Estimated by a model fitted to DFT

tetragonal Sr₄As₂O(001) covered by fcc Ac(111) was studied in ML-predicted r2SCAN+rVV10 (remark: this method failed a lab check: work of separation), where its work of separation W_sep equals 0.83 J/m².
the V(110)/NbSi₂(0001) interface was studied in ML-predicted r2SCAN+rVV10 (remark: this method has passed no lab check, and failed one on pairs that react), where its work of separation W_sep equals 5.23 J/m².
Fm-3m CoSi2(111) on Pm-3m VTc(111) was studied in ML-predicted r2SCAN+rVV10, where its work of separation W_sep equals 4.21 J/m².
Within ML-predicted r2SCAN+rVV10, Fd-3m ScNi2(110) on Pm-3m LaSn3(100) is found to have a work of separation W_sep of 3.03 J/m².
Within ML-predicted r2SCAN+rVV10, tetragonal BaTiO₃(100) covered by L12 HfIr₃(111) (remark: this method failed a lab check: work of separation) is found to have a work of separation W_sep of 2.08 J/m².
Within ML-predicted r2SCAN+rVV10, tetragonal AlInAs₂(100) [zincblende (110)] covered by orthorhombic BaPd(010) (remark: this method failed a lab check: work of separation) is found to have a work of separation W_sep of 0.94 J/m².
fcc Ag(110) covered by fluorite-type PrH₂(111) was studied in ML-predicted r2SCAN+rVV10, where its work of separation W_sep equals 1.42 J/m².
trigonal CaO₂H₂(0001) covered by orthorhombic CsS(010) was studied in ML-predicted r2SCAN+rVV10, where its work of separation W_sep equals 0.23 J/m².